compound & symmetry & functional & r2SCAN band gap without spin-orbit coupling [eV] \\
\hline
Ag2SiTe3 & Cmc21 & ML-r2SCAN & 0.81 \\
Na$_{2}$Ta$_{2}$MnTeSeF$_{3}$ & P1, No. 1 & ML-r2SCAN & 0.91 \\
K$_{8}$TiGeO$_{8}$ & P1, No. 1 & ML-r2SCAN & 3.23 \\
C14H12Te6 & Pm & ML-r2SCAN & 1.26 \\
lithium niobate (LiNbO$_{3}$) & R3m, No. 160 & ML-r2SCAN & 3.61 \\
Cs$_{2}$Te$_{2}$O$_{5}$ & Ima2, No. 46 & ML-r2SCAN & 3.13 \\
C$_{10}$H$_{8}$N$_{2}$O$_{2}$ & C2/c, No. 15 & ML-r2SCAN & 2.75 \\
CsNaHfO$_{3}$ & Cmcm, No. 63 & ML-r2SCAN & 4.49 \\